The following values are all machine-learning estimates of the named functional's results, rather than calculations or measurements. Some random noise has been added.

Entry for a single Al interstitial at the interface between CaGe and Ge(110) (remark: an idealized interface): ML-estimated r2SCAN interface segregation energy = -1.47 eV.
For Si on F's site next to interstitial vanadium in CaF2 (Fm-3m), ML-estimated HSE06 gives the association energy (positive if bound) for neutral defects as about 3.0 eV.
According to ML-estimated HSE06, the binding energy of the complex (positive means attraction) for neutral pair from neutral constituents for a complex of vanadium at a substitutional site and Mo at a substitutional site in diamond-cubic Ge (Fd-3m, #227) equals 2.3 eV.
Our ML-estimated r²SCAN+rVV10 estimate of the work of separation after relaxation for W(110) bonded to NaF(001) with 1/2 ML of F in between (remark: this method failed a lab check: a work of adhesion's change between two substrates) is about 0.36 J m-2.
For the E$_b$ for neutral pair from neutral constituents (isolated defects minus complex) for N on As's site next to Se on As's site in zinc-blende AlAs (F-43m), the ML-estimated HSE06 value is about 1.0 eV.
In ML-estimated HSE06, the E_b (positive = bound) for neutral defects associated with the Cu–Ge complex (Cu_Ti–Ge_Ti) in antiferrodistortive strontium titanate is about 0.3 eV.
